Output of a DFT surrogate for known or invented materials (not calculations).

formula; space group; functional; bulk modulus [GPa]
Sc8TeO3; R-3m, no. 166; ML-r²SCAN+rVV10; 94
Zn5Ga8Ge12Ru3Au; P1, no. 1; ML-r²SCAN; 92
AgZnNb; P3m1, no. 156; ML-r²SCAN; 131
NiMn2TiO6; P2/m, no. 10; ML-r²SCAN+U; 171